# A fitted model's guesses for materials that may not exist

Formula & Space group & Functional & Result \\
\hline
YIrZn & P-62m & ML-r²SCAN & volume-specific absorption cross-section σ_abs/V of a small sphere in H₂O (700–1350 nm) 4.36 μm²/μm³ \\
Sr2La2Mg & I4/mmm, #139 & ML-r²SCAN & ħω of the lowest plasmon 9.1 eV \\
Ac2TiNbBi4Te6 & I-43m & ML-r2SCAN+rVV10 & elastic modulus c44 23.2 GPa \\
cubic Laves phase MgCu2(111) on top of cubic Ge(111) & - & ML-r2SCAN+rVV10 & interface dipole (ID) -0.40 eV \\